Surrogate-model predictions for materials that may not exist (not calculations)

We ran ML-r2SCAN on the (331) facet of cubic HfAuSn (F-43m) and found that its r²SCAN ΔE_ads(H) is -0.63 eV.
When the (110) facet of monoclinic Li2Ta3N5 (C2/m) is calculated with an ML model of the study of adsorption in HSE06 (starting from r2SCAN's structures), the E_ad of H using HSE06 is -0.41 eV.